A fitted model's guesses for real and hypothetical materials (not calculations):

We ran ML-r2SCAN+rVV10 with HSE06 band edges on Ca-site Li in Ba$_{2}$Bi$_{2}$Ca (#36) (remark: further charges may be stable) and found that its ε(-/0) − E$_{v}$ is 0.08 eV. We ran ML-HSE06 on Cd-site Li in CdPSbSn (#9) (remark: further charges may be stable) and found that its ε(-/0) − E$_{v}$ is 0.01 eV.